{"formula": "Tc2Ba", "sg": "#194", "xc": "ML-PBEsol with spin–orbit coupling", "ρ(300 K) [μΩ·cm]": 68}
{"formula": "NbC(100)/monolayer α-In2Se3 (tetrahedral In down)", "xc": "ML-r²SCAN+rVV10", "unrelaxed work of separation W_sep [J m-2]": 0.48}
{"formula": "amorphous Ga93Mg7 oxynitride with 6% N", "xc": "ML-r²SCAN", "remark": "a learned potential made the glass", "form. energy [eV/atom]": -2.18}
{"formula": "Sn2BaTe3", "sg": "#15", "case": "(101) surface", "xc": "an ML model of the study of adsorption in HSE06+D4 (starting from r²SCAN+rVV10's structures)", "ΔE_ads(CO) at the HSE06-D4 level [eV]": -0.35}
{"formula": "In6CrTe3AsSe13", "sg": "#2", "case": "(001) surface, from the bulk band edges", "xc": "ML-r²SCAN+rVV10", "E_vac − E_VBM [eV]": 5.45}
{"formula": "RbCr3Se3", "sg": "P63/m", "case": "(11-22) surface, from the bulk band edges", "xc": "ML-HSE", "E_vac − E_VBM [eV]": 4.78}
{"formula": "Co4PtMnSi2", "sg": "#123", "xc": "ML-r²SCAN", "bulk modulus B [GPa]": 226}
{"formula": "P63/mmc La(0001)/P63mc GaN(11-20) junction", "xc": "ML-r²SCAN+rVV10", "remark": "this method failed a lab check", "interfacial work of separation [J m-2]": 2.66}
{"formula": "SrHfO3/Sr0.5Ba0.5HfO3 heterojunction, pseudomorphic on KNbO3(001)", "xc": "an ML model of a dielectric-dependent hybrid with spin–orbit coupling", "remark": "this method failed a lab check", "band offset CBM(second layer) − CBM(first layer) [eV]": -0.36}
{"formula": "MoPuO6", "sg": "#8", "xc": "ML-r²SCAN+U", "optical dielectric constant": 4.45}
{"formula": "A15 W", "case": "dilute Ga impurity", "xc": "ML-r²SCAN", "solution energy E_sol (elemental solute reference) [eV]": 0.50}
{"formula": "BS2", "sg": "#14", "case": "P_S", "xc": "ML-r²SCAN+rVV10 with HSE06 band edges", "remark": "further charges may be stable", "charge-state transition level (0/-) referenced to the VBM [eV]": 2.10}
{"formula": "amorphous Y63Ta23Ti14 oxide", "xc": "ML-r²SCAN+rVV10", "remark": "a learned potential made the glass", "modulus of elasticity [GPa]": 114}
{"formula": "InP0.875Sb0.125/In0.9375Ga0.0625As0.1875P0.8125 on In0.75Al0.25As(001)", "xc": "ML-HSE06 with spin–orbit coupling", "remark": "this method failed a lab check", "band offset CBM(second layer) − CBM(first layer) [eV]": -0.01}
{"formula": "Hg30GdLiSe8S24", "sg": "#1", "xc": "ML-r²SCAN", "estimated VBM–CBM gap [eV]": 0.24}
{"formula": "amorphous Si93Ta7 oxynitride with 12% N", "xc": "ML-r²SCAN", "remark": "a learned potential made the glass", "estimated energy gap including band tails [eV]": 3.15}